Estimates from a network trained on simulations for possibly hypothetical materials (not simulated directly)

ML-HSE06 with spin–orbit coupling gives the In0.8125Ga0.1875As0.6875P0.3125/MgSe heterojunction, pseudomorphic on In0.2Ga0.8As(001) (remark: this method failed a lab check) a conduction band step from In0.8125Ga0.1875As0.6875P0.3125 to MgSe of 0.9 eV.
ML-DFT-PBEsol predicts that the Sr-Pt-Ga compound Sr3PtGa3 (No. 12) has a heat of formation of -0.6 eV/atom.
ML-DFT-HSE06 gives the (001) surface plane of O12Si5Zn2 (No. 4) (from the bulk band edges) a valence band maximum below the vacuum level of 9.0 eV.
ML-DFT-r2SCAN predicts that indium tungsten oxide (In2WO3) (No. 47) has a ħω_p of 4.3 eV.
ML-r2SCAN with HSE06 band edges predicts that Ni substituting for Mg in Li2Mg2O12S3 (No. 60) (remark: further charges may be stable) has an acceptor ionization energy (−/0) of 5.8 eV.
ML-RPBE predicts that the (131) surface plane of sodium lithium rhodium hydride (Na2LiRhH4) (No. 63) has a H adsorption energy (RPBE) of 0.1 eV.
ML-DFT-r2SCAN predicts that a dilute V solute in Pt (Fm-3m) has an enthalpy of dissolution of the solute from its elemental form of -2.6 eV.
ML-r2SCAN+rVV10 predicts that the (10-11) surface plane of Sc-Ir compound Sc4Ir3 (No. 148) has a surface energy γ of 1.8 J/m^2.
ML-r2SCAN+rVV10 predicts that LiMo2NaO12V2 (No. 2) has a heat of formation of -2.4 eV/atom.
ML-DFT-r2SCAN gives the (01-12) surface of Cr2O3 (R-3c) a valence band maximum below the vacuum level of 5.2 eV.
ML-DFT-r2SCAN predicts that amorphous Ni65P20Ta11W4 (remark: a learned potential made the glass; the modulus is about 15% above a fully relaxed glass's) has a Young's modulus (Y) of 141 GPa.
ML-DFT-HSE06 predicts that a B-on-S antisite defect in B2Hg3S6 (No. 15) (remark: further charges may be stable) has an acceptor ionization energy (−/0) of 1.6 eV.